Rough figures, taken from calculations and perturbed at random

approximate hybrid DFT (HSE06) gives a nearest-neighbor H_i–H_i pair in 3C-SiC a binding energy of the complex (> 0 is attractive) for neutral pair from neutral constituents of 2.7 eV. approximate hybrid DFT (HSE06) predicts that a nearest-neighbor H_i–Ca_Ga pair in monoclinic Ga2O3 has a binding energy of the complex (> 0 is attractive) for (Ca_Ga-H_i)[+1] from Ca_Ga[0] + H_i[+1] of 0.17 eV.